Estimated by a model fitted to DFT

orthorhombic Al$_{2}$TiO$_{5}$(010)/cubic ZnAl$_{2}$S$_{4}$(110) | estimated r²SCAN+rVV10 | interfacial work of separation: 0.75 J m⁻²
C2/c Ba2ZnO3(001) on I-4 ZnAl2Se4(100) | estimated r²SCAN+rVV10 | interfacial work of separation: 0.33 J m⁻²
cubic Ca$_{3}$BiN(100)/cubic MgAl$_{2}$O$_{4}$(110) | estimated r²SCAN+rVV10 | interfacial work of separation: 1.45 J m⁻²
TiAl(101)/Mo-terminated cubic perovskite-type SrMoO$_{3}$(001) interface | estimated r²SCAN+rVV10 (remark: this method has passed no lab check, and failed one on pairs that react) | interfacial work of separation: 3.07 J m⁻²
orthorhombic Cr$_{3}$C$_{2}$(001)/hexagonal Pt$_{2}$Si$_{3}$(10$\bar{1}$0) | estimated r²SCAN+rVV10 | interfacial work of separation: 3.39 J m⁻²
Fm-3m TiC(100) on P-3m1 Ta2C(0001) | estimated r²SCAN+rVV10 | interfacial work of separation: 4.45 J m⁻²
cubic Co$_{2}$MnSi(111)/hexagonal MoTe$_{2}$(0001) | estimated r²SCAN+rVV10 (remark: this method failed a lab check: work of separation) | interfacial work of separation: 1.48 J m⁻²
Fm-3m SrO(100) on Fm-3m GeTe(100) | estimated r²SCAN+rVV10 | interfacial work of separation: 0.6 J m⁻²
fcc platinum(111)/orthorhombic Ag2BaSnSe4(001) | estimated r²SCAN+rVV10 (remark: this method failed a lab check: work of separation) | interfacial work of separation: 1.84 J m⁻²
cubic ThP(100)/cubic NdCd(100) | estimated r²SCAN+rVV10 | interfacial work of separation: 1.75 J m⁻²
Fd-3m HfMo2(100) on Cmcm ScGe2(010) | estimated r²SCAN+rVV10 | interfacial work of separation: 4.59 J m⁻²
orthorhombic PtGe$_{2}$(110)/tetragonal GeO$_{2}$(110) | estimated r²SCAN+rVV10 (remark: this method failed a lab check: work of separation) | interfacial work of separation: 0.85 J m⁻²